amorphous 39.9Al₂O₃-60.1BaO (mol%); ML-r²SCAN+rVV10 (remark: a learned potential made the glass); formation energy per atom (E_form): -3.2 eV atom⁻¹
Cmce FeSi2(010) on P3221 SiO2(10-10); ML-r²SCAN+rVV10 with HSE06 band edges; E_v(FeSi₂) - E_v(SiO₂): 4.0 eV
β-(Al₀.₃₇₅Ga₀.₆₂₅)₂O₃/β-Al₀.₂₅In₀.₂₅Ga₁.₅O₃ heterojunction, coherently strained to (001)-oriented β-Al₀.₇₅In₀.₅Ga₀.₇₅O₃; an ML model of a dielectric-dependent hybrid + spin-orbit coupling (remark: this method failed a lab check); E_c(β-Al₀.₂₅In₀.₂₅Ga₁.₅O₃) - E_c(β-Al₀.₇₅Ga₁.₂₅O₃): -0.6 eV
FeAuO₂ (P6₃/mmc); ML-HSE06; electronic contribution to the dielectric constant: 8
HfSnAs₂ (P6̄m2); ML-r2SCAN; estimated E_gap: 0.0 eV
D0a TaNi₃(100)/pyrochlore La₂Zr₂O₇(110) Schottky contact; ML-r²SCAN+rVV10 with HSE06 band edges (remark: this method failed a lab check); electron barrier height: 1.9 eV
BaZr(AsO4)2 (P212121); ML-HSE06; electronic contribution to the dielectric constant: 3.0
RuSe₂ (Pa3̄); ML-HSE06 with spin-orbit coupling where it matters, averaged at 300 K, over all directions; HSE06 mean hole effective mass m_h*: 1.8 m0
ZnGaN2 (R-3m); ML-HSE06; estimated E_gap: 0.0 eV
Sr2Ag2TeOF2 (P4mm), Ag migration by the vacancy mechanism, charge: 1, path: the easiest; ML-HSE06 on a learned potential's paths; activation energy for migration: 0.0 eV
Co₆SiTe₄ (C222₁); ML-r2SCAN; E_form: 0.0 eV atom⁻¹
YOF(0001) with a TiAl(101) overlayer; ML-r²SCAN+rVV10 with HSE06 band edges; electron barrier height: 2.1 eV